Y2GeBr2 (No. 166); ML-r²SCAN+rVV10; mh* along c: 18.9 m₀